These calculated values have been blurred a little, so none is exact

{"formula": "monoclinic hafnium dioxide", "case": "Hf-site Si complexed with N in an interstitial position", "xc": "approximate HSE06", "E(2+/+) - E_VBM [eV]": 2.29}